Approximate values from a learned model for materials that may not exist (not calculations).

ML-r2SCAN run on NdYSc2O6 [P-1] finished: bulk elastic modulus = 160 GPa
ML-r2SCAN and r2SCAN+rVV10 run on SrHo2Te4 [Pnma] finished: static k value = 15.7
ML-r2SCAN run on MgF2 [P-1, #2] finished: E_f = -3.74 eV/atom
ML-r2SCAN run on amorphous ZrO2 with a crystalline V3MoN4 metal gate, with 2 O/nm² at the interface (remark: a learned potential made the glass; this method failed a lab check) finished: effective gate work function φm,eff = 4.37 eV
ML-r2SCAN run on TiCu on BeTe(001) finished: interface energy E_int = 0.41 J/m^2
ML-r2SCAN run on 76HfO2-24CaO glass (mol%) (remark: a learned potential made the glass) finished: static relative permittivity = 17.4
ML-r2SCAN run on PtSb32O47 [P1] finished: electron effective mass m* = 7.3 m_0
ML-r2SCAN+rVV10 run on 79B2O3-14Al2O3-7Na2O glass (mol%) (remark: a learned potential made the glass) finished: material density = 2.05 g cm⁻³
ML-HSE06 run on IrSbTe4 [P2_1/c, #14] finished: estimated bandgap energy = 0.17 eV
ML-r2SCAN+rVV10 run on LiPb(10-11) deposited on PbS(100) (remark: this method failed a lab check) finished: work of interfacial separation = 0.74 J/m^2
ML-r2SCAN+rVV10 run on TaP(001) deposited on NaF(100) (remark: this method failed a lab check) finished: work of interfacial separation = 0.67 J/m^2
an ML model of a dielectric-dependent hybrid + spin-orbit coupling run on β-Al0.75In0.5Ga0.75O3/β-Ga1.5Al0.5O3 interface on β-In0.25Ga1.75O3(001) (remark: this method failed a lab check) finished: Ec(β-Al0.5Ga1.5O3) - Ec(β-Al0.75In0.5Ga0.75O3) = 0.20 eV